formula & symmetry & system & functional & remark & result \\
\hline
amorphous La48Si42Ti10 oxynitride with 23% N & - & - & ML-DFT (r2SCAN) & a learned potential made the glass & estimated energy gap including band tails 2.82 eV \\
a-Si–As–Te–S (49 at.% Si, 22 at.% As, 23 at.% Te and 6 at.% S) & - & - & ML-DFT (r2SCAN) & a learned potential made the glass & static dielectric constant ε$_0$ 12.3 \\
rhombohedral Pt$_3$Te$_4$(0001)/rhombohedral KTbS$_2$(0001) & - & - & ML-r2SCAN+rVV10 & this method failed a lab check & work of interfacial separation 0.31 J/m2 \\
Bi$_4$Pb$_3$Rh$_3$ & I4/m & - & ML-r2SCAN+rVV10 & - & estimated band gap 0.00 eV \\
Sr2GaVO6 & I4/m & N on O's site & ML-DD-RSH-CAM & further charges may be stable & (-/0) level relative to the valence band maximum 2.23 eV \\
AlCsLiNaO$_3$ & P1 & - & ML-hybrid DFT (HSE06) & - & estimated band gap 5.21 eV \\
CO$_5$Sc$_4$ & C2/m & - & ML-r2SCAN+rVV10 & - & modulus of elasticity in shear 81 GPa \\
Al$_2$Au$_3$La$_4$Ni$_3$ & Amm2 & - & ML-DFT (r2SCAN) & - & E$_f$ -0.64 eV/atom \\